Calculated results with some random noise added

Calculations on the nearest-neighbour configuration of the Y_Hf substitutional defect and the W-on-Hf substitution in monoclinic HfO2 with approximate HSE06 yield a transition level above valence band (0/-1) of 3.8 eV.